Estimates, from a fitted model

Columns: ML-estimated forbidden gap [eV]; ML-estimated temperature of fusion [K]; ML-estimated thermal conductivity [W/(m K)]; ML-estimated static dielectric constant
As2Se2.3S0.7 1.9 600 1.2 12.3
AsCr2S7Tl 1.3 980 1.2 12.8
Cd2In2S5 2.5 1200 1.9 12.6
BaZnGe0.95Ga0.05Se4 2.4 1200 1.0 9.9
La12Li11O28Y3 5.3 1900 1.9 29.1
C2Ge2MnS2 [C2/m, No. 12] 1.8 1000 4.6 12.1
Na0.04Tl1.96ZnGeTe4 0.76 900 0.50 26.6
HfS1.5Se0.5 [P-3m1, No. 164] 1.7 1700 5.9 25.6
In2S2Te 2.0 1100 1.4 9.1
As2Ba2OSr2 [I4/mmm, No. 139] 1.2 1700 0.9 28.4
O3PrTl [Pnma, No. 62] 2.2 1700 2.1 22.9
AlTm0.04Er2.96S6 2.9 1700 1.6 13.2
InHg4As2.3Br3.7 1.8 630 0.43 17.8
AgGeLaS4 2.8 1300 0.8 13.1
Cd0.8In2.05Ga0.05Ag0.1Se4 1.6 1200 1.5 11.0
GeK2N4 3.2 870 2.3 7.4
Cd2P3SbSn2 0.8 920 2.7 15.0
F0.06H1.94 [P6_3/mmc, No. 194] 13.3 33 3.5 3.03
Rb2InAgBr6 [Fm-3m] 2.4 790 0.56 9.3
Mo3NaO9 2.1 1100 2.6 15.6
Ba0.95Sr0.05O 4.2 2100 1.5 49.1
La2CeZrO7 3.1 2400 2.4 25.1
BiBr6Cs2K 2.7 910 0.31 10.1
GeO6S2 5.8 640 4.8 6.2
Be2EuSb2 0.59 1500 6.6 15.9
Zn0.7S0.6Ga0.4As0.3 2.1 1400 4.4 10.7
CuS0.1W0.9O4 2.4 1400 3.3 13.9
CrSn0.99Ti0.01Se3 0.66 1100 1.5 17.1
Cs2I5Tl 2.1 670 0.32 9.4
Fe2(H4SiO6)(H6SiO6)·2H2O 3.2 670 2.7 8.0
B(CuS)3 2.1 1100 1.6 10.2
Cs0.98Rb0.02PbCO3F 4.2 910 0.79 17.8